Machine-learning estimates, not calculations

4H-silicon carbide, migration of the Cl_{C}–V_{C} pair, +1 charge state by ML-predicted r2SCAN -> migration barrier 4.14 eV